Estimates for ideal, clean interfaces

Pnma Sr2Sn(101) on R-3m NaYS2(0001); ML-estimated r2SCAN+rVV10; work of separation W_sep 0.8 J/m^2
Fm-3m Ni(111) on Pm-3m BaZrO3(100); ML-estimated r2SCAN+rVV10 (remark: this method failed a lab check: work of separation); work of separation W_sep 1.2 J/m^2
P-3m1 Ag2F(01-11) on Fm-3m Mg2Si(110); ML-estimated r2SCAN+rVV10 (remark: this method failed a lab check: work of separation); work of separation W_sep 2.4 J/m^2
tetragonal Ba2ZrO4(110)/chalcopyrite CuBS2(101) stack; ML-estimated r2SCAN+rVV10; work of separation W_sep 1.1 J/m^2